Estimated by a model fitted to DFT

At the ML-estimated HSE06 level, Se on P's site next to Y on Ga's site in zinc-blende GaP shows a pair binding energy at total charge +1 of 0.13 eV.

According to ML-estimated HSE06, a complex of P at a Si site and interstitial K in zinc-blende SiGe (F-43m) (an ordered alloy) has a defect-pair binding energy for P_Si(+1) + K_i(+1) → P_Si–K_i(+2) of -0.34 eV.

At the ML-estimated HSE06 level, N_int [+1] in SiO2 (α-quartz) shows a long-range migration barrier of 1.81 eV.

At the ML-estimated HSE06 level, Ga on O's site next to Sr on La's site in hexagonal La2O3 (P-3m1) shows a binding energy of the neutral pair of 3.02 eV.

At the ML-HSE06 level, the 1NN complex of substitutional Ca on the Al site with substitutional Na on the Al site in α-Al2O3 shows a pair binding energy at total charge -1 of 0.92 eV.

According to ML-estimated HSE06, a complex of the Na_i defect and the Mn interstitial at nearest-neighbour separation in diamond cubic Si (Fd-3m) has a binding energy with the Fermi level at the valence band's top of -0.46 eV.

At the estimated HSE06 level, zinc on the carbon site next to a chromium atom at an interstitial site in 4H-SiC (P63mc) (remark: shallow levels aren't counted) shows a +2/+1 level relative to the VBM of 0.46 eV.

At the surrogate HSE06 level, an extra Ga atom between lattice sites with the Hf_Ga substitutional defect as its nearest neighbour in wurtzite GaN (remark: shallow levels aren't counted) shows a E(+2/0) − E_VBM of 2.83 eV.